ML-r²SCAN predicts that Sr₃TaO₅ (strontium tantalum oxide) (P4/mmm, No. 123) has a direction-averaged coefficient of linear thermal expansion (CLTE) at room temperature of 11 10⁻⁶/K.
ML-r²SCAN gives Sr₃CaOs₄O₁₂ (strontium calcium osmium oxide) (Pnma, No. 62) a direction-averaged coefficient of linear thermal expansion (CLTE) at room temperature of 7 10⁻⁶/K.
ML-r²SCAN gives Yb₂Ga₄O₉ (ytterbium gallium oxide) (Pbam, No. 55) a direction-averaged coefficient of linear thermal expansion (CLTE) at room temperature of 6 10⁻⁶/K.
ML-r2SCAN, quasi-harmonic to first order gives Ti₄N₅ (titanium nitride) (I4/m, No. 87) a direction-averaged linear expansion coefficient αL(300 K) computed with the r2SCAN functional of 9 10⁻⁶/K.
ML-r2SCAN+rVV10 predicts that PtGe₂Se₆ (C2/m, No. 12) has a direction-averaged coefficient of linear thermal expansion (CLTE) at room temperature of 10 10⁻⁶/K.
ML-r2SCAN, quasi-harmonic to first order gives the Ca-Rh-In compound Ca₂Rh₂In (Immm, No. 71) a direction-averaged linear expansion coefficient αL(300 K) computed with the r2SCAN functional of 13 10⁻⁶/K.
ML-r²SCAN predicts that In₃WN₅ (indium tungsten nitride) (P6₃/mmc, No. 194) has a direction-averaged coefficient of linear thermal expansion (CLTE) at room temperature of 6 10⁻⁶/K.
ML-r2SCAN, quasi-harmonic to first order predicts that RaCN₂ (I-42d, No. 122) has a direction-averaged linear expansion coefficient αL(300 K) computed with the r2SCAN functional of 13 10⁻⁶/K.
ML-r²SCAN gives Eu2Te4O11 (C2/c) a direction-averaged coefficient of linear thermal expansion (CLTE) at room temperature of 11 10⁻⁶/K.
ML-r2SCAN, quasi-harmonic to first order predicts that Sr3LaZn4 (Amm2) has a direction-averaged linear expansion coefficient αL(300 K) computed with the r2SCAN functional of 18 10⁻⁶/K.
ML-r2SCAN, quasi-harmonic to first order gives Ca₆TiGeO₁₀ (I4₁md, No. 109) a direction-averaged linear expansion coefficient αL(300 K) computed with the r2SCAN functional of 11 10⁻⁶/K.
ML-r²SCAN gives Ga₂Te₅ (gallium telluride) (C2/m, No. 12) a direction-averaged coefficient of linear thermal expansion (CLTE) at room temperature of 15 10⁻⁶/K.